Calculated results with some random noise added

Formula, Space group, System, Method, Remark, Result
tungstenite (WS2), P63/mmc, complex formed by niobium incorporated on the tungsten sublattice and nitrogen incorporated on the sulfur sublattice (NbW–NS), approximate HSE06 hybrid DFT, -, pair binding energy (positive = bound) for (N_S–Nb_W)^× from N_S^× + Nb_W′ + h⁺ 0.51 eV
tetragonal GeO2, -, complex formed by a germanium vacancy defect and fluorine incorporated on the oxygen sublattice (VGe–FO), approximate HSE06 hybrid DFT, F_O–v_Ge can rearrange into a lower defect; v_Ge can rearrange into a lower defect, pair binding energy (positive = bound) for EF at midgap 2.42 eV
InGaZnO4, P2/m, "complex formed by an indium vacancy defect and magnesium incorporated on the zinc sublattice (VIn–MgZn), an ordered alloy", approximate HSE06 hybrid DFT, Mg_Zn–v_In(-2) can rearrange into a lower defect; Mg_Zn–v_In can rearrange into a lower defect, pair binding energy (positive = bound) for (Mg_Zn–Vac_In)′′ from Mg_Zn^× + Vac_In′′ 0.24 eV
monoclinic Ga2O3, -, complex formed by a lithium interstitial and lithium incorporated on the gallium sublattice (Li_i–Li_Ga), approximate HSE06 hybrid DFT, -, pair binding energy (positive = bound) for (Li_Ga–Li_i)^× from Li_Ga′ + Li_i^• 1.51 eV